At the ML-r2SCAN+rVV10 level, ML PtSe2/HfSiS shows a work of adhesion W_adh for rigid separation of 0.30 J/m^2.